Surrogate-model predictions

crystal & symmetry & system & theory & remark & result \\
\hline
ceria (CeO2) & Fm-3m & F on O's site next to Se on O's site & ML-HSE & shallow levels aren't counted & transition level above valence band (+7/+5) 0.66 eV \\
Ge & - & chromium–vacancy pair moving on the germanium sublattice, singly positive & ML-r²SCAN & - & migration barrier 1.05 eV \\
molybdenite (MoS2) & #194 & Ca(Mo)-C(S) pair & ML-estimated HSE & - & binding energy (positive if they attract) (Fermi level at the valence band's top) 1.58 eV \\
monoclinic HfO2 & #14 & H(i)-Cr(i) pair & ML-HSE & shallow levels aren't counted & transition level above valence band (+5/+4) 0.9 eV \\
HfZrO4 & #7 & W(Zr)-Be(Zr) pair, chemically ordered alloy & ML-predicted HSE & - & binding energy (positive if they attract) (Fermi level at mid-gap) 1.1 eV \\
zinc-blende GaAs & F-43m & interstitial Cl next to interstitial N & surrogate HSE & shallow levels aren't counted & transition level above valence band (+2/+1) 0.07 eV \\
α-quartz SiO2 & P3221 & interstitial K next to interstitial Li & estimated HSE & - & binding energy (positive if they attract) (K_i(-1) + Li_i(+1) → K_i–Li_i(0)) 2.09 eV \\
h-BN & P63/mmc & Ta on B's site next to interstitial K & ML-estimated HSE & shallow levels aren't counted & transition level above valence band (+1/0) 3.74 eV \\
InGaZnO4 & #10 & Sr(Zn)-Cd(Ga) pair, chemically ordered alloy & surrogate HSE & - & binding energy (positive if they attract) (Cd_Ga(0) + Sr_Zn(+1) → Cd_Ga–Sr_Zn(+1)) 0.23 eV \\
4H-SiC & #186 & Cu(i)-Ge(Si) pair & ML-predicted HSE & - & binding energy (positive if they attract) (Ge_Si(0) + Cu_i(+1) → Ge_Si–Cu_i(+1)) 0.09 eV \\
diamond cubic Si & Fd-3m & P on Si's site next to interstitial Si & ML-estimated HSE & shallow levels aren't counted & transition level above valence band (+1/0) 0.44 eV \\
GaN & - & tantalum interstitial migration, singly positive & estimated r²SCAN & - & migration barrier 1.41 eV \\
bixbyite Sc2O3 & - & Sn(Sc)-Lu(Sc) pair & ML-predicted HSE & - & binding energy (positive if they attract) (between neutral defects) 0.02 eV \\
theta-Al2O3 & C2/m & Mn on Al's site next to interstitial vanadium (V, which isn't a vacancy) & surrogate HSE & - & binding energy (positive if they attract) (Mn_Al(0) + vanadium_i(+2) → Mn_Al–vanadium_i(+2)) 0.35 eV \\
ZnTe & - & ruthenium interstitial migration, singly positive & estimated HSE & - & migration barrier 0.87 eV \\
InP & - & P(In)-K(In) pair & surrogate HSE & shallow levels aren't counted & transition level above valence band (+1/0) 0.27 eV \\
bixbyite In2O3 & - & F(i)-Co(i) pair & ML-HSE & shallow levels aren't counted & transition level below conduction band (+1/0) 0.29 eV \\
β-Ga2O3 & - & H(i)-Mo(Ga) pair & ML-predicted HSE & - & binding energy (positive if they attract) (Fermi level at mid-gap) -0.32 eV \\
HfSiO4 & I41/amd & Na on Si's site next to Zn on Hf's site & estimated HSE & shallow levels aren't counted & transition level below conduction band (+1/0) 6.38 eV \\
monoclinic ZrO2 & - & C(Zr)-B(Zr) pair & surrogate HSE & - & binding energy (positive if they attract) (B_Zr(-1) + C_Zr(-4) → B_Zr–C_Zr(-5)) 0.34 eV \\
AlN & - & Y(Al)-Te(N) pair & ML-predicted HSE & shallow levels aren't counted & transition level above valence band (+2/+1) 0.9 eV \\
ZnO & - & N(i)-Mg(Zn) pair & ML-estimated HSE & - & binding energy (positive if they attract) (Fermi level at the valence band's top) 0.15 eV \\
β-Si3N4 & #176 & O(i)-La(Si) pair & surrogate HSE & - & binding energy (positive if they attract) (La_Si(-1) + O_i(0) → La_Si–O_i(-1)) 1.15 eV \\
LaAlO3 & R-3c & Mn migration by the interstitial mechanism, rhombohedral, charge +3 & ML-predicted r²SCAN & - & migration barrier 1.54 eV \\